Estimates from a network trained on simulations for real and hypothetical materials (not simulated directly)

Q: What does ML-DFT-r2SCAN give for the (010) surface of Cd2AgSbI2O6 (Cmc21)?
A: The surface energy is 0.30 J/m2.

Q: What does ML-r2SCAN+U give for CaTi2O4(100) surface (Pbcm)?
A: The surface energy is 1.22 J/m2.

Q: What does ML-DFT-r2SCAN give for LiMg2O(111) surface (Fm-3m)?
A: The surface energy is 0.53 J/m2.

Q: What does ML-r2SCAN+rVV10 give for the (12-1) surface of Ti2PdPtGe2 (Pm)?
A: The surface energy is 2.10 J/m2.

Q: What does ML-DFT-r2SCAN give for CaCrIn5(001) surface (P4/mmm)?
A: The surface energy is 0.73 J/m2.

Task: estimate the ML-DFT-r2SCAN result for Y2ZnAl(001) surface (P4/mmm).
Answer: surface energy 1.36 J/m2

Q: What does ML-DFT-PBEsol give for ReMo3(211) surface (Pm-3n)?
A: The surface energy is 3.32 J/m2.

Q: What does ML-DFT-r2SCAN give for the (110) surface of Sm2Zr2O7 (Fd-3m)?
A: The surface energy is 1.37 J/m2.